- Zn₂Ga₅ (space group I4/mmm): ML-r2SCAN reflectance (633 nm) 85 %
- Bi₃Zn₂Ga (space group P4/mmm): ML-r2SCAN reflectance (633 nm) 70 %
- NdZn₃Sn (space group I4mm): ML-r2SCAN reflectance (633 nm) 56 %
- Ca₂Au₃Al (space group Pmc2₁): ML-r2SCAN reflectance (633 nm) 59 %
- Sr₄CuC₃ (space group Pmm2): ML-r2SCAN reflectance (633 nm) 32 %
- Nb2SbCo (space group R3m): ML-r2SCAN reflectance (633 nm) 56 %
- LaAuFe₂Bi₂ (space group P3̄m1): ML-r2SCAN reflectance (633 nm) 53 %
- Y₃CuGa₂Al₃ (space group P6̄2m): ML-r2SCAN reflectance (633 nm) 55 %
- Pd₈CuAl₂ (space group C2/m): ML-r2SCAN reflectance (633 nm) 63 %
- Pd8AuSn2 (space group C2/m): ML-r2SCAN reflectance (633 nm) 62 %
- PrNiIn (space group P6̄2m): ML-r2SCAN reflectance (633 nm) 55 %
- ZnRhP (space group P-62m): ML-r2SCAN reflectance (633 nm) 48 %